Compound & Space group & Theory & Remark & Result \\
\hline
amorphous lead germanium oxynitride (Pb0.53Ge0.47O0.878N0.395) & - & ML-r2SCAN+rVV10 & a learned potential made the glass & formation energy -1.25 eV/atom \\
ZrSi7O16 & P42nm, no. 102 & ML-r²SCAN & - & electronic permittivity by r2SCAN 3.04 \\